Surrogate-model predictions for known or invented materials (not first-principles results).

With an ML model of a dielectric-dependent hybrid + spin-orbit coupling, we obtain for the β-In0.25Ga1.75S3/β-AlGaO3 heterojunction, (−201) orientation, at the in-plane lattice constant of β-Al0.5Ga1.5O3 (remark: this method failed a lab check) an electron barrier from β-In0.25Ga1.75S3 into β-AlGaO3 of 0.91 eV.
Calculations on the (100) surface plane of ordered Sn0.5Ge0.5S2 (space group I-4) with ML-r2SCAN+rVV10 yield a γ_surf of 0.48 J/m^2.
With ML-r2SCAN meta-GGA, we obtain for Ac3InSe6 (space group Cmc21) a modulus of rigidity of 18.8 GPa.
With ML-r2SCAN+rVV10, we obtain for the (001) surface plane of NbPd2Se3 (space group P2_1/m) an electron work function of 5.48 eV.
With ML-r2SCAN meta-GGA, we obtain for Tb4Sc2Al3Si6Ni3 (space group Amm2) a modulus of rigidity of 74 GPa.
Calculations on Ca11Ta6S26 (space group P1) with ML-HSE06 hybrid DFT yield a predicted band-gap energy of 1.94 eV.
Calculations on a S_Cl center in Ag2PdCl4 (space group Cmce) with an ML model of the study of a defect (r2SCAN+rVV10, against HSE06's band edges) (remark: further charges may be stable) yield a mid-gap defect formation energy in the most favourable chemical-potential limit of 1.24 eV.
With ML-r2SCAN with HSE06 band edges, we obtain for a Mg_As center in Mg2AsN3 (space group Cmc2_1) (remark: further charges may be stable) a (−/0) CTL above the VBM of 1.70 eV.